{"compound": "Ti5Hg2Al3", "space_group": "R-3m", "system": "(01-15) surface", "method": "ML-PBEsol", "work function [eV]": 4.2}
{"compound": "ZrNiSb", "space_group": "Pnma", "system": "(101) surface", "method": "ML-r2SCAN", "work function [eV]": 3.9}
{"compound": "La3PtPb3", "space_group": "C2/m", "system": "(10-1) surface", "method": "ML-r2SCAN", "work function [eV]": 3.0}
{"compound": "MnCo2In2", "space_group": "Immm", "system": "(001) surface", "method": "ML-r2SCAN", "work function [eV]": 4.1}